Surrogate-model predictions

[ML-predicted hybrid DFT (HSE06)] 4H-SiC in P63mc, #186, arsenic-for-silicon substitution next to a selenium-for-carbon substitution: binding energy of the complex (isolated defects minus complex) for EF at the VBM = -1.4 eV
[ML-hybrid DFT (HSE06)] HfO2 in Pca21, Fe on Hf's site next to W on Hf's site (remark: shallow levels aren't counted): ε(5-/6-) − Ev = 5.66 eV
[surrogate hybrid DFT (HSE06)] monoclinic ZrO2, carbon-for-zirconium substitution next to a chlorine interstitial: binding energy of the complex (isolated defects minus complex) for (C_{Zr}-Cl_{i})³⁻ formed from C_{Zr}²⁻ + Cl_{i}⁻ = 1.44 eV
[ML-predicted hybrid DFT (HSE06)] diamond (C), substitutional germanium next to a cobalt interstitial: binding energy of the complex (isolated defects minus complex) for (Ge_{C}-Co_{i})⁻ formed from Ge_{C}⁰ + Co_{i}⁻ = 0.69 eV
[ML-hybrid DFT (HSE06)] Ge, substitutional arsenic next to a copper interstitial: binding energy of the complex (isolated defects minus complex) for (As_{Ge}-Cu_{i})⁰ formed from As_{Ge}⁺ + Cu_{i}⁺ + 2 e⁻ = 0.1 eV
[estimated hybrid DFT (HSE06)] GaN, carbon-for-gallium substitution next to a fluorine-for-nitrogen substitution (remark: shallow levels aren't counted): ε(3+/+) − Ev = 1.98 eV
[ML-predicted hybrid DFT (HSE06)] corundum (Al2O3), phosphorus-for-oxygen substitution next to a tin-for-aluminum substitution (remark: shallow levels aren't counted): ε(5+/4+) − Ev = 0.27 eV